Estimated by a model fitted to DFT

## alpha-quartz SiO2 in P3221, nearest-neighbor pair of a Sc atom occupying a Si site and a Lu_Si substitution
ML-HSE06 results
binding energy (positive if they attract) (between neutral defects): 1.1 eV

## HfZrO4 in Pc, 1NN complex of W occupying one Hf site with B at a site normally held by Hf, an ordered alloy
ML-predicted HSE06 results
energy gain upon B_Hf(0) + W_Hf(+2) → B_Hf–W_Hf(+2): 0.6 eV

## bixbyite Sc2O3, Ta at a site normally held by Sc paired with Al substituting for Sc at nearest-neighbour distance
surrogate HSE06 results
reaction energy gain for Al_Sc(0) + Ta_Sc(+2) → Al_Sc–Ta_Sc(+2): 0.25 eV

## bulk 2H-WS2, nearest-neighbour pair of the Cr interstitial and a single P atom replacing S
ML-estimated HSE06 results
complex binding energy with E_F at the valence band's top: 1.23 eV

## monoclinic HfO2 in P21/c, W on Hf's site next to interstitial vanadium (V, which isn't a vacancy)
surrogate HSE06 hybrid DFT results
pair binding energy ((W<sub>Hf</sub>–vanadium<sub>i</sub>)<sup>•</sup> formed from W<sub>Hf</sub><sup>×</sup> + vanadium<sub>i</sub><sup>•</sup>, > 0 is attractive): 0.7 eV

## alpha-Al2O3 in R-3c, 1NN complex of P at a site normally held by O with the Li_i defect
ML-HSE06 results
complex binding energy for total charge +2: 0.03 eV

## 4H-SiC, Br on Si's site next to C on Si's site
ML-estimated HSE06 results
binding energy when E_F lies at the valence band's top: 0.33 eV

## wurtzite GaN in P63mc, complex of Li substituting for Ga and the Sb-on-Ga substitution at nearest-neighbour separation
estimated HSE06 results
binding energy of the 0 complex: 1.91 eV

## diamond-cubic Ge, Co interstitial paired with a Fe atom at an interstitial site
surrogate HSE06 results
binding energy when E_F lies at mid-gap: 0.16 eV

## 2H-MoS2 in P63/mmc, first-neighbour pair formed by Re at a site normally held by Mo and substitutional Sr on the Mo site
ML-HSE06 results
E_B (neutral): 1.4 eV

## BN in F-43m, W on B's site next to Y on B's site
surrogate HSE06 results
association energy for W_B(+1) + Y_B(0) → W_B–Y_B(+1): 0.5 eV

## orthorhombic Si2N2O, Se substituting for N next to the Al-on-Si substitution
surrogate HSE06 results
binding energy (positive if they attract) (Al_Si(0) + Se_N(+1) → Al_Si–Se_N(+1)): 0.56 eV

## HfSiO4 in I41/amd, first-neighbour pair formed by substitutional Y on the Hf site and substitutional Mg on the Si site
ML-HSE06 results
binding energy in the neutral charge state: 0.95 eV

## zinc-blende InP, Ba on the In site next to Y on the In site
ML-estimated HSE06 results
pair binding energy (Ba_In(-1) + Y_In(0) → Ba_In–Y_In(-1)): -0.02 eV

## In0.5Ga0.5As, with In and Ga in alternate (001) planes (the real alloy is mostly random), Be_In-Cr_i pair
ML-predicted HSE06 results
fixed-charge binding energy for Be_In(-1) + Cr_i(+2) → Be_In–Cr_i(+1): 0.86 eV

## zinc-blende GaAs, Fe on Ga's site next to La on Ga's site
ML-HSE06 results
Fermi-level-dependent binding energy at the conduction band's bottom: 0.12 eV

## Si-I, missing Si atom beside substitutional Mg on the Si sublattice
ML-estimated HSE06 results
fixed-charge binding energy for Mg_Si(-1) + v_Si(0) → Mg_Si–v_Si(-1): 2.47 eV

## 2H-WSe2, vacancy on the W sublattice paired with a single Cd atom replacing W at nearest-neighbour distance
ML-HSE06 results
association energy for Cd_W(-2) + v_W(-1) → Cd_W–v_W(-3): 0.49 eV

## β-Ga2O3, substitutional Fe on the Ga sublattice paired with an extra, interstitial Mn atom
ML-estimated HSE06 results
energy lowering upon pairing, Fe_Ga(-1) + Mn_i(0) → Fe_Ga–Mn_i(-1): 0.41 eV

## diamond, Si on C's site next to interstitial Cu
ML-estimated HSE06 results
energy lowering upon pairing, Si_C(0) + Cu_i(-1) → Si_C–Cu_i(-1): 0.58 eV

## InGaZnO4 in P2/m, Hf on the Ga sublattice paired with the Ga interstitial at nearest-neighbour distance, an ordered alloy
ML-estimated HSE06 results
E_B (neutral): -0.05 eV

## monoclinic ZrO2 in P21/c, complex of a single Si atom replacing Zr and the Cl interstitial at nearest-neighbour separation
surrogate HSE06 results
stabilization energy of the pair in Si_Zr(+1) + Cl_i(+1) → Si_Zr–Cl_i(+2): 0.9 eV

## wurtzite AlN, substitutional Sc on the Al sublattice beside Ca substituting for Al
ML-estimated HSE06 results
complex binding energy, Ca_Al(-1) + Sc_Al(0) → Ca_Al–Sc_Al(-1): -0.04 eV

## zinc-blende BAs, complex of nitrogen replacing an arsenic atom and interstitial potassium
ML-estimated HSE06 results
binding energy associated with N_As(-1) + K_i(+1) + e⁻ → N_As–K_i(-1): 1.02 eV